Estimated by a model fitted to DFT

surrogate r²SCAN+rVV10 predicts that Ni₃Se₂(01-12) (R32) on ZnSnAs₂(101) (I-42d) (remark: this method failed a lab check: work of separation) has a work of separation of 0.71 J/m².